Estimates, from a fitted model

# ML-estimated band gap [electronvolts]; ML-estimated volume per atom [Å³]; ML-estimated thermal conductivity λ [W/m·K]
Mg0.02Zn0.98GeN2 | 3.16 11.5 24.2
tin indium bismuth telluride Sn0.72In0.28Bi2Te4 | 0.26 33 0.60
Ag2CdS4Sn | 1.82 24 0.97
K2LiAsO4 | 5.43 15.2 1.51
SbNO | 2.59 17.9 5.9
Cs2ZrCl4.2F1.8 | 5.25 29 0.71
CaZrO0.5S2.5 | 2.41 20 1.85
yttrium bismuth oxide Y4Bi2O9 | 3.02 15.2 2.12
Ru0.7Co0.3Si2 | 0.65 13.5 12.4
chromium gallium oxide Cr1.9Ga0.1O3 | 3.24 9.7 10.7
SiAg2Se3 | 1.86 24 0.216
GaS2C3NCl5 | 3.73 23 1.19
lead gold aluminum iodide Pb2Au0.05Al0.95I7 | 2.26 42 0.362
Cmcm BiHgRbSe3 | 1.38 31 0.372
S0.06O0.94 | 3.52 15.1 1.73
NdCl0.8N0.2O | 4.19 17.8 1.94
P21 TlBiAs2Se6 | 1.01 27 0.449
strontium cadmium selenide Sr2CdSe3 (Pnma) | 2.52 28 1.20
Mg2NiPt3WO9 | 1.94 11.3 3.58
SnH5CI1.1Br1.9N2 | 2.05 18.8 1.02
Sr0.7Ba0.3SmCuS3 | 2.23 23 1.10
Rb2Cd3Ge2S8 | 2.94 26 0.91
manganese nickel fluoride Mn0.92Ni0.08F2 | 8.31 12.9 4.20
IrSe3Cl11 | 2.22 27 1.00